Estimates, from a fitted model

For each compound: ML-estimated lattice parameter a [Angstrom]; ML-estimated Young's modulus [gigapascals]
B6Ca13H8N12 (P6_3/m) 6.05, 80
RhAu (P3) 3.35, 154
Ba5Co4Ho8O21 (I4/m) 8.5, 160
B6BiNa3O12 (R32) 12.6, 60
Ni0.93Cu0.07Co2S4 (Fd-3m) 9.5, 120
ClFNa6O8Se2 (Fm-3m) 8.9, 43.8
Ce2Ge5Re3 (P4/mnc) 9.9, 164
AlNa3Zr (P4mm) 6.07, 24.3
Zn0.97Ag0.03 (P63/mmc) 4.79, 102
CoGe2Zn2 (I4/mmm) 4.45, 147
Cs8Ge44 (Pm-3n) 10.5, 73
Ni4OTb (P6/mmm) 5.10, 180
MgMoF6 (R-3) 5.25, 56
CoGaMn6O2 (Pm-3m) 4.19, 173
Cl4Eu2S4Sb2Sr (I4/mmm) 6.8, 46.0
La5GaSb2 (I4/mcm) 9.8, 70